Rough figures, taken from calculations and perturbed at random

Si-I, phosphorus atom occupying a silicon site next to an extra, interstitial carbon atom | approximate HSE06 | binding energy at E_F = the conduction band's bottom: 1.42 eV
ferroelectric orthorhombic HfO2, nearest-neighbour pair of N on the O sublattice and the O monovacancy | approximate HSE06 (remark: a level of N_O–v_O may be missing) | binding energy (positive if they attract) (between neutral defects): 2.02 eV
alpha-Al2O3 (space group R-3c), 1NN complex of the Ga_Al substitutional defect with Ca substituting for Al | approximate HSE06 (remark: some electrons of Ca_Al–Ga_Al(-3) may be the host's own; some electrons of Ga_Al(-2) may be the host's own) | binding energy (positive if they attract) (Ca_Al(-1) + Ga_Al(-2) → Ca_Al–Ga_Al(-3)): -0.46 eV
4H-SiC, nearest-neighbor pair of scandium replacing a silicon atom and substitutional chlorine on the carbon sublattice | approximate HSE06 | binding energy of the pair in charge state -1: 0.69 eV
HfZrO4 (space group Pc), hydrogen interstitial beside a hafnium vacancy, an ordered alloy | approximate HSE06 (remark: the host may rearrange around v_Hf–H_i(0); v_Hf(0) can rearrange into a lower defect; the host may rearrange around v_Hf(0); v_Hf can rearrange into a lower defect) | binding energy (positive if they attract) (between neutral defects): 5.1 eV
wurtzite GaN, complex of Fe substituting for Ga and a H atom at an interstitial site | approximate HSE06 | Fermi-level-dependent binding energy at mid-gap: 0.74 eV
hafnon, HfSiO4, substitutional P on the Si sublattice paired with a vacant Hf site | approximate HSE06 (remark: the host may rearrange around P_Si–v_Hf(+1); P_Si–v_Hf can rearrange into a lower defect) | energy released by the reaction P_Si(+1) + v_Hf(0) → P_Si–v_Hf(+1): 0.55 eV